1. amorphous Si91Al9 oxynitride with 36% N: ML-r2SCAN+rVV10 (remark: a learned potential made the glass) density (d) 2.65 g/cm3
2. Ba2Sc3Sn2O2 (I4/mmm): ML-r2SCAN shear modulus μ 35.3 GPa
3. NaPb2ReO6 (Pa-3), Na_i center, under the most favorable growth conditions for the defect: ML-r2SCAN with HSE06 band edges (remark: further charges may be stable) defect formation energy E^f for a mid-gap Fermi level 0.66 eV
4. CdBeS2 (Pna2_1), Li_Be center: ML-r2SCAN with HSE06 band edges (remark: further charges may be stable) ε(0/−1) − Ev 0.57 eV
5. HfMg8HgO11 (P1): ML-r2SCANh enthalpy of formation -2.77 eV atom⁻¹
6. LiSnPO4 (Cmcm): ML-r2SCAN+U and HSE06 electronic contribution to the dielectric constant 3.47
7. Sr24Hf5ZrO36 (P-4m2): ML-G0W0 with spin-orbit coupling predicted energy gap 5.68 eV
8. Mg3TeSe2 (Cc), F_Te center: ML-HSE06 (remark: further charges may be stable) ε(+1/0) − Ev 2.59 eV
9. La12Rh6In (Im-3): ML-r2SCAN shear modulus μ 14.3 GPa
10. BiScSe3 (P2_1/m): ML-r2SCANh predicted energy gap 1.71 eV
11. amorphous zirconium silicon aluminum strontium oxynitride (Zr0.36Si0.31Al0.22Sr0.11O0.338N0.961): ML-r2SCAN (remark: a learned potential made the glass) static dielectric constant 16.4
12. Au6InSe2 (P2_1/m), (001) surface: ML-BEEF-vdW, on RPBE's structures ΔE_ads of H* (DFT, BEEF-vdW) 0.22 eV